The (001) surface of TmPd2Mg2 [I4/mmm] was studied in ML-r²SCAN, where its work function equals 3.13 eV. amorphous SiO2/HfO2 with an oxide layer of 75% P and 25% In was studied in ML-r²SCAN (remark: a learned potential made the glass; this method failed a lab check; the HfO2 is largely crystalline), where its threshold voltage shift ΔV<sub>th</sub> equals -0.386 V. HfN<sub>4</sub>Pa<sub>2</sub>Sn [P2] was studied in ML-r²SCAN, quasi-harmonic to first order, where its mean linear thermal expansion coefficient at 300 K from r2SCAN equals 6.5 ppm/K. Within ML-r²SCAN, BaCoGa<sub>3</sub>Ni<sub>4</sub>Y<sub>2</sub> [P-1] is found to have a G-modulus of 29.2 GPa. Within ML-r²SCAN+rVV10, a Tl(10-10) contact to HfSe<sub>2</sub> monolayer is found to have an energy per unit area to separate the interface into unrelaxed slabs of 0.48 J/m². Within an ML model of the study of adsorption in HSE06 (starting from r²SCAN's structures), a KNbNd<sub>2</sub>O<sub>6</sub>(100) slab [P2<sub>1</sub>/c] is found to have an OH adsorption energy (HSE06) of 1.45 eV. Fe<sub>3</sub>Li<sub>12</sub>Mn<sub>2</sub>O<sub>44</sub>Sb<sub>5</sub>W<sub>6</sub> [R3m] was studied in ML-r²SCAN+U, where its formation enthalpy equals -2.09 eV/atom. a FeIr<sub>8</sub>(100) slab [I4/mmm] was studied in ML-r²SCAN, where its work function equals 4.92 eV. LaHfPt [I4/mmm] was studied in ML-r²SCAN, where its G-modulus equals 29.0 GPa. the In<sub>0.3125</sub>Al<sub>0.375</sub>Ga<sub>0.3125</sub>As/HgMgS (Hg fraction 0.6875) heterojunction on InP(001) was studied in ML-HSE06 + spin-orbit coupling (remark: this method failed a lab check), where its electron barrier from In<sub>0.3125</sub>Al<sub>0.375</sub>Ga<sub>0.3125</sub>As into Hg<sub>0.6875</sub>Mg<sub>0.3125</sub>S equals -0.73 eV. an As<sub>2</sub>Ge<sub>6</sub>In<sub>2</sub>Sr(0001) slab [P6<sub>3</sub>/mmc] was studied in ML-r²SCAN, where its work function equals 1.88 eV. Within ML-r²SCAN, Ta6Ti8Ga2N13 [I4/mmm] is found to have a formation enthalpy of -1.45 eV/atom. the CaZrO<sub>3</sub>/PbTi<sub>0.5</sub>Ge<sub>0.5</sub>O<sub>3</sub> heterojunction on Ba<sub>0.5</sub>Sr<sub>0.5</sub>HfO<sub>3</sub>(001) was studied in an ML model of a dielectric-dependent hybrid + spin-orbit coupling (remark: this method failed a lab check), where its hole barrier from CaZrO<sub>3</sub> into PbTi<sub>0.5</sub>Ge<sub>0.5</sub>O<sub>3</sub> equals -1.32 eV. Within ML-r²SCAN+rVV10, the molybdenum disilicide-type MoSi<sub>2</sub>(101)/RuAl(110) interface (remark: this method failed a lab check) is found to have an ideal work of separation of 4.09 J/m². Within ML-vdW-DF3-opt2, a Gd<sub>3</sub>N<sub>2</sub>(0001) slab [P-3m1] is found to have a work function of 3.88 eV. Within ML-r²SCAN, Cu<sub>2</sub>MgP<sub>4</sub> [Fddd] is found to have an isotope-pure κ<sub>ph</sub> at T = 300 K, averaged over directions (BTE, r2SCAN) of 3.04 W m⁻¹ K⁻¹.